trigonal CaVSbO6 (No. 163); ML-r2SCAN meta-GGA; hole effective mass mp*: 5 m0
monoclinic K3BaSmCu4S6 (No. 7); ML-r2SCAN meta-GGA; hole effective mass mp*: 1.5 m0
tetragonal HgNb2O6 (No. 107); ML-r2SCAN+U; hole effective mass mp*: 2.0 m0
monoclinic Nd4Al3WAuO15 (No. 14); ML-r2SCAN meta-GGA; hole effective mass mp*: 4 m0